Machine-learning estimates, not calculations

Pm-3n V3Sb(110) on P3121 GeO2(01-11)
functional: ML-predicted r2SCAN+rVV10
remark: this method failed a lab check: work of separation
work per unit area to separate the interface into two free surfaces: 3.8 J m-2

Ru2Si (100)/YIr2 (110) stack
functional: ML-predicted r2SCAN+rVV10
work per unit area to separate the interface into two free surfaces: 4.9 J m-2